Machine-learning estimates, not calculations

[ML-estimated r2SCAN+rVV10] cubic LuMg (110) on top of kagome CoSn (20-21): ideal work of separation = 2.7 J m-2
[ML-estimated r2SCAN+rVV10] Ca (111) on rock salt-type HfC (110) (remark: this method has passed no lab check, and failed one on pairs that react): ideal work of separation = 3 J m-2
[ML-estimated r2SCAN+rVV10] Pd (111) on N-terminated antiperovskite-type Ti3AlN (111) (remark: this method has passed no lab check, and failed one on pairs that react): ideal work of separation = 3.7 J m-2
[ML-estimated r2SCAN+rVV10] tetragonal TaO2 (110) on top of bcc W (110): ideal work of separation = 2.9 J m-2
[ML-estimated r2SCAN+rVV10] hexagonal MoN (10-10) on top of cubic Ge (110) (remark: this method failed a lab check: work of separation): ideal work of separation = 2.3 J m-2
[ML-estimated r2SCAN+rVV10] I4/mcm Nb5Ge3(110) on Pm-3m NdCd(100): ideal work of separation = 3 J m-2
[ML-estimated r2SCAN+rVV10] Fm-3m Rh2P(110) on P4/mmm NbIr(100): ideal work of separation = 4.6 J m-2
[ML-estimated r2SCAN+rVV10] WC-type ZrTe (11-20) on top of CsCl-type PrCd (110): ideal work of separation = 1.6 J m-2